Machine-learning estimates for materials that may not exist (not simulated directly)

ML-r2SCAN+rVV10 with HSE06 band edges predicts that Re(0001)/4H-type SiC(11−20) has an n-type Schottky barrier height of 1.48 eV.
ML-r2SCAN+rVV10 with HSE06 band edges gives Bi(0001)/Li-terminated LiAlO2(101) an n-type Schottky barrier height of 3.41 eV.
ML-r2SCAN+rVV10 with HSE06 band edges gives Re(0001)/NaTaO3(120) an n-type Schottky barrier height of 0.34 eV.
ML-r2SCAN+rVV10 with HSE06 band edges gives Sb(0001)/AlF3(11−20) an n-type Schottky barrier height of 1.61 eV.
ML-r2SCAN+rVV10 with HSE06 band edges predicts that Cu(111)/KTaO3(110) has an n-type Schottky barrier height of -0.35 eV.
ML-r2SCAN+rVV10 with HSE06 band edges predicts that Tl(0001)/La2SiO5(100) has an n-type Schottky barrier height of 2.51 eV.
ML-r2SCAN+rVV10 with HSE06 band edges predicts that Mo(110)/SrMoO4(112) has an n-type Schottky barrier height of 0.79 eV.
ML-r2SCAN+rVV10 with HSE06 band edges gives Ga(010) on LiAlO2(100) (γ-LiAlO2 structure) an n-type Schottky barrier height of 2.87 eV.